formula & space group & case & functional & energy of formation [eV] \\
\hline
monoclinic Hf$_5$GeAs$_5$ & Pc & $\mathrm{Vac_{As}}^{0}$ defect, under arsenic-rich conditions & ML-r²SCAN & 3.31 \\
tetragonal YAlSn & I4$_1$md & $\mathrm{Vac_{Y}}^{0}$ defect, under yttrium-rich conditions & ML-r²SCAN & 2.60 \\
monoclinic ScGe$_5$N$_6$ & C2/m & $\mathrm{Vac_{N}}^{0}$ defect, under nitrogen-rich conditions & ML-r²SCAN & 1.37 \\
orthorhombic HfZrCo$_2$ & Amm2 & $\mathrm{Vac_{Zr}}^{0}$ defect, under zirconium-rich conditions & ML-r²SCAN & 3.39 \\
hexagonal AlRh$_3$Ti$_2$ & P6/mmm & $\mathrm{Vac_{Rh}}^{0}$ defect, under rhodium-rich conditions & ML-r²SCAN & 2.64 \\
tetragonal Li$_4$Sn$_5$CuCd$_4$In$_8$Ga$_2$S$_{24}$ & P$\bar{4}$ & $\mathrm{Vac_{Sn}}^{0}$ defect, under tin-rich conditions & ML-r²SCAN & 0.60 \\
tetragonal ScNi$_2$Al$_5$ & I4/mmm & $\mathrm{Vac_{Ni}}^{0}$ defect, under nickel-rich conditions & ML-r²SCAN & 1.77 \\
triclinic C$_{21}$H$_{16}$N$_2$ & P$\bar{1}$ & $\mathrm{Vac_{C}}^{0}$ defect, under carbon-rich conditions & ML-r2SCAN+rVV10 & 0.10 \\
Zr2MnY3 & P4/mmm, tetragonal & neutral manganese vacancy, at the Mn-rich extreme & ML-r²SCAN & 1.11 \\
tetragonal Ti$_3$Mg$_3$Pt$_2$ & P4/mmm & $\mathrm{Vac_{Mg}}^{0}$ defect, under magnesium-rich conditions & ML-r²SCAN & 1.21 \\
orthorhombic ScTiTl$_2$Se$_6$ & C222 & $\mathrm{Vac_{Se}}^{0}$ defect, under selenium-rich conditions & ML-r²SCAN & 0.24 \\
triclinic AgAcMn$_6$Se$_6$S$_2$ & P1 & $\mathrm{Vac_{Se}}^{0}$ defect, under selenium-rich conditions & ML-r2SCAN+rVV10 & 3.15 \\
orthorhombic RuTeSe & Pca2$_1$ & $\mathrm{Vac_{Se}}^{0}$ defect, under selenium-rich conditions & ML-r2SCAN+rVV10 & 3.71 \\
orthorhombic MgAlSbSe & Pca2$_1$ & $\mathrm{Vac_{Se}}^{0}$ defect, under selenium-rich conditions & ML-r2SCAN+rVV10 & 4.32 \\
triclinic Ca$_4$YAsTe$_4$ & P1 & $\mathrm{Vac_{Te}}^{0}$ defect, under tellurium-rich conditions & ML-r2SCAN+rVV10 & 4.40 \\
trigonal BiSn$_2$O$_6$ & P$\bar{3}$1m & $\mathrm{Vac_{O}}^{0}$ defect, under oxygen-rich conditions & ML-r²SCAN & 2.06 \\
monoclinic Fe$_2$NiW$_2$TiO$_{12}$ & P2/c & $\mathrm{Vac_{O}}^{0}$ defect, under oxygen-rich conditions & ML-HSE06 & 4.11 \\
tetragonal AsMoO$_5$ & P4/n & $\mathrm{Vac_{O}}^{0}$ defect, under oxygen-rich conditions & ML-r2SCAN+U+rVV10 & 2.27 \\
triclinic Li$_3$CoNb$_4$O$_{12}$ & P1 & $\mathrm{Vac_{O}}^{0}$ defect, under oxygen-rich conditions & ML-r²SCAN & 5.55 \\
ZrCo3B2 & Cm & neutral Zr vacancy, Zr-rich & ML-r²SCAN & 4.24 \\
KV3Si6O17 & C2/m & neutral O vacancy, O-rich & ML-r²SCAN & 5.52 \\
orthorhombic GaCo$_2$Ni$_4$Pt$_2$ & Immm & $\mathrm{Vac_{Ni}}^{0}$ defect, under nickel-rich conditions & ML-r²SCAN & 1.16 \\
rhombohedral Ba$_2$PoO$_5$ & R3m & $\mathrm{Vac_{Ba}}^{0}$ defect, under barium-rich conditions & ML-r²SCAN & 9.25 \\
tetragonal NiBSb$_2$ & P$\bar{4}$m2 & $\mathrm{Vac_{B}}^{0}$ defect, under boron-rich conditions & ML-r2SCAN+rVV10 & 0.07 \\
orthorhombic YInN$_2$ & Pna2$_1$ & $\mathrm{Vac_{N}}^{0}$ defect, under nitrogen-rich conditions & ML-r²SCAN & 2.15 \\
rhombohedral YNbC$_2$ & R$\bar{3}$m & $\mathrm{Vac_{C}}^{0}$ defect, under carbon-rich conditions & ML-r²SCAN & 0.09 \\
rhombohedral Fr$_2$K$_2$IrPdI$_{12}$O$_{36}$ & R$\bar{3}$ & $\mathrm{Vac_{O}}^{0}$ defect, under oxygen-rich conditions & ML-r²SCAN & 0.75 \\
rhombohedral Ni$_3$InGeS$_2$ & R$\bar{3}$m & $\mathrm{Vac_{S}}^{0}$ defect, under sulfur-rich conditions & ML-r²SCAN & 2.29 \\
orthorhombic Cr$_4$C$_3$N & Pmm2 & $\mathrm{Vac_{N}}^{0}$ defect, under nitrogen-rich conditions & ML-r²SCAN & 2.44 \\
cubic Sc$_4$PdGa$_{12}$ & Im$\bar{3}$m & $\mathrm{Vac_{Pd}}^{0}$ defect, under palladium-rich conditions & ML-r²SCAN & 2.27 \\
hexagonal KTiS$_2$ & P6$_3$/mmc & $\mathrm{Vac_{S}}^{0}$ defect, under sulfur-rich conditions & ML-r²SCAN & 4.14 \\
orthorhombic BaMg$_2$Sb$_2$ & Pnma & $\mathrm{Vac_{Ba}}^{0}$ defect, under barium-rich conditions & ML-r2SCAN+rVV10 & 4.14 \\